Estimates for ideal, clean interfaces

P-3m1 MgBe2N2(0001) on C2/m NiPS3(001)
functional: ML-estimated r2SCAN+rVV10
W_sep: 0.45 J/m^2

Pm-3m NdHg(110) on Cmce Ga(111)
functional: ML-estimated r2SCAN+rVV10
W_sep: 1.88 J/m^2

tetragonal CuAu(110)/B35 CoSn(202̄1) interface
functional: ML-estimated r2SCAN+rVV10
W_sep: 2.46 J/m^2

hexagonal NbB₂(101̄1)/rhombohedral RbSmSe₂(101̄4) interface
functional: ML-estimated r2SCAN+rVV10
remark: this method failed a lab check: work of separation
W_sep: 0.93 J/m^2

rhombohedral Ti₂O₃(112̄0)/orthorhombic Y₄C₅(010) interface
functional: ML-estimated r2SCAN+rVV10
W_sep: 2.02 J/m^2

tetragonal WB(001)/hexagonal Tm(101̄1) interface
functional: ML-estimated r2SCAN+rVV10
W_sep: 3.79 J/m^2

TiO₂(112) (I4₁/amd)/cubic CsPbBr₃(100) interface
functional: ML-estimated r2SCAN+rVV10
W_sep: 0.37 J/m^2

P4132 Nb3Al2C(100) on I4/mcm Fe2B(001)
functional: ML-estimated r2SCAN+rVV10
W_sep: 4.19 J/m^2

tetragonal Mo₃B₂(201)/orthorhombic LaYO₃(100) interface
functional: ML-estimated r2SCAN+rVV10
remark: this method failed a lab check: work of separation
W_sep: 2.12 J/m^2

R-3m LiPb(01-12) on Fm-3m Au(111)
functional: ML-estimated r2SCAN+rVV10
W_sep: 1.63 J/m^2

orthorhombic LaRh(010)/hexagonal YSi₂(112̄0) interface
functional: ML-estimated r2SCAN+rVV10
W_sep: 1.86 J/m^2

rhombohedral NaTmS₂(0001)/zinc-blende AgI(100) interface
functional: ML-estimated r2SCAN+rVV10
W_sep: 0.65 J/m^2